| Crystal | Symmetry | Theory | Cohesive energy [eV/atom] |
|---|---|---|---|
| Rb3Ba2CaPb4F20 | R3 | ML-DFT (r2SCAN) | 4.21 |